Predictions of a model fitted to DFT for real and hypothetical materials:

| crystal | space group | theory | remark | result |
|---|---|---|---|---|
| ScIrTeO6 | P321 | ML-HSE06 hybrid DFT | - | ΔHf -1.63 eV atom⁻¹ |
| amorphous As43Sb31Te13Se13 | - | ML-HSE06 hybrid DFT | a learned potential made the glass | predicted gap without tail states 1.37 eV |
| titanium ditelluride/bismuth oxychloride monolayer junction | - | ML-r²SCAN+rVV10 | - | work per unit area to rigidly separate the interface 0.22 J m-2 |
| Rb2CdCl4(011) surface | Pnma | ML-r²SCAN+rVV10 | - | E_surf 0.23 J m-2 |